Machine-learning estimates, not calculations

* tetragonal TaP (101) grown on rhombohedral B6As (10-11): ML-predicted r2SCAN+rVV10 (remark: this method failed a lab check: work of separation) work of interfacial separation 2.49 J/m²
* hexagonal Mo2GaC (0001) grown on tetragonal FePd (001): ML-predicted r2SCAN+rVV10 work of interfacial separation 5.15 J/m²
* cubic HfN (100) grown on cubic HoHg (111): ML-predicted r2SCAN+rVV10 work of interfacial separation 2.08 J/m²
* Fm-3m DyH2(111) on P3121 AlPO4(0001): ML-predicted r2SCAN+rVV10 (remark: this method failed a lab check: work of separation) work of interfacial separation 1.51 J/m²
* C2/m CuAl(001) on Fd-3m MgAl2O4(100): ML-predicted r2SCAN+rVV10 (remark: this method failed a lab check: work of separation) work of interfacial separation 2.06 J/m²
* tetragonal MoSi2 (001) grown on cubic LiGa (111): ML-predicted r2SCAN+rVV10 work of interfacial separation 1.76 J/m²
* cubic Ti3AlC (110) grown on cubic Pd3Sn (100): ML-predicted r2SCAN+rVV10 work of interfacial separation 4.54 J/m²
* rhombohedral Sr3P2O8 (01-12) grown on tetragonal NiSi3P4 (102): ML-predicted r2SCAN+rVV10 work of interfacial separation 0.85 J/m²
* CuAu(101) on BaO-ended BaZrO3(001) (cubic perovskite structure): ML-predicted r2SCAN+rVV10 (remark: this method failed a lab check: a work of adhesion's change between two substrates) work of separation (WoS) 0.78 J/m²
* P6/mmm ThIr5(0001) on Pm-3m PdCu3(110): ML-predicted r2SCAN+rVV10 work of interfacial separation 4.11 J/m²
* cubic Al (111) grown on tetragonal Ni2B (211): ML-predicted r2SCAN+rVV10 work of interfacial separation 3.85 J/m²
* trigonal Ta2C (0001) grown on orthorhombic PdSi (011): ML-predicted r2SCAN+rVV10 work of interfacial separation 3.89 J/m²
* hexagonal Lu (0001) grown on trigonal CaMg2N2 (10-11): ML-predicted r2SCAN+rVV10 (remark: this method failed a lab check: work of separation) work of interfacial separation 1.5 J/m²
* cubic ScS (100) grown on orthorhombic ZnAs (001): ML-predicted r2SCAN+rVV10 (remark: this method failed a lab check: work of separation) work of interfacial separation 0.79 J/m²
* orthorhombic Nb3B4 (001) grown on tetragonal InGaSb2 (100) [zincblende (110)]: ML-predicted r2SCAN+rVV10 (remark: this method failed a lab check: work of separation) work of interfacial separation 2.62 J/m²
* orthorhombic Ga (111) grown on rhombohedral RbTmO2 (0001): ML-predicted r2SCAN+rVV10 (remark: this method failed a lab check: work of separation) work of interfacial separation 0.43 J/m²